Calculated results with some random noise added

## SiGe, ordered as zinc blende (the real alloy is random), P at a site normally held by Si as a nearest neighbour of B substituting for Si
approximate HSE06 results
remark: B_Si–P_Si(0) can rearrange into a lower defect; B_Si(-1) can rearrange into a lower defect; P_Si(+1) can rearrange into a lower defect
binding energy (positive if they attract) (Fermi level at mid-gap): -0.03 eV

## rhombohedral LaAlO3, Ca_La substitution next to the Al vacancy
approximate HSE06 results
remark: the host may rearrange around Ca_La–v_Al(0)
E(0/-4) − E_VBM: 1.09 eV

## LiTaO3 (R3c), Hf migration by the interstitial mechanism, rhombohedral, charge +4
approximate r2SCAN results
long-range migration barrier (within the (0 0 1) plane): 4.68 eV

## α-Al2O3, complex of substitutional C on the Al site and one Ge atom in place of a host Al atom at nearest-neighbour separation
approximate HSE06 results
complex binding energy for total charge 0: 0.64 eV

## Y2O3, Mg(Y) diffusing via V(Y) in charge state -4, bixbyite
approximate r2SCAN results
remark: The guest and the vacancy have formal charges of one sign, so they may repel, and be kept together only by the definition
migration enthalpy (in all three dimensions): 2.38 eV

## 4H-SiC, nearest-neighbour pair of Ge on the Si sublattice and C at an interstitial site
approximate HSE06 results
binding energy (positive if they attract) (Ge_Si(0) + C_i(0) → Ge_Si–C_i(0)): -0.34 eV

## HfZrO4 (Pc), complex of F substituting for O and a missing O atom, an ordered alloy
approximate HSE06 results
+3/+2 level below the conduction band minimum: 2.23 eV

## Pt (Fm-3m), H migration by the interstitial mechanism, fcc
approximate r2SCAN results
energy barrier for diffusion (excluding formation) (in all three dimensions): 0.75 eV